A machine-learned model estimated all of the following values to approximate the stated functional; they are not calculations or measurements. Some random noise has been added.

With exchange and correlation described by ML-estimated HSE06, the binding energy (energy released when two neutral defects form a neutral pair) for interstitial Ag as a nearest neighbour of Cd occupying one Si site in silicon is 1.81 eV.
The binding energy (drop in energy from two distant neutral defects to one neutral pair) obtained with ML-estimated HSE06 for interstitial Zn and substitutional H on the Si site on neighbouring sites in SiGe is about 4.3 eV.
For reference, the ML-estimated HSE06 binding energy for a pair of adjacent defects in SiGe, ordered as zinc blende (the real alloy is random) comprising a single Mg atom replacing Si and Mn at a site normally held by Ge (remark: all defects neutral) is about 0.3 eV.
The ML-estimated HSE06 number for the total neutral-cluster binding energy of the dopant-decorated vacancy SZn2V in Si is about 6.3 eV.
Property: binding energy of the added interstitial; system: the defect in Ge made by adding a single Fe interstitial to a vacancy decorated with three Se on adjacent substitutional sites (remark: all defects neutral); ML-estimated HSE06 value: about 2.2 eV.
Evaluating the total vacancy-dopant binding energy for the vacancy-dopant cluster Be2SeV in germanium (remark: all defects neutral) with ML-estimated HSE06 gives about 3.13 eV.
If you need the pair binding strength (energy by which the neutral pair lies below its separate neutral constituents) for silicon with one C atom in an interstitial position sitting right next to the La_Si substitutional defect, ML-estimated HSE06 gives 1.4 eV.
[ML-estimated HSE06] The pair dissociation energy (energy needed to split the neutral pair into isolated neutral defects) for Sr on the Si sublattice immediately neighbouring a single Li interstitial in Si (Fd-3m) is 1.71 eV.
The predicted binding energy (neutral pair relative to its separate neutral parts, positive if bound) for the H_Ge substitutional defect and Sr on a host lattice site in adjacent positions in the Ge lattice, using ML-estimated HSE06, is 3.02 eV.
Note that the ML-estimated HSE06 vacancy-dopant cluster binding energy (amount by which the neutral cluster lies below all its isolated neutral parts) for a monovacancy with one Si and two Be substituted in its first shell in germanium is about 1.1 eV.
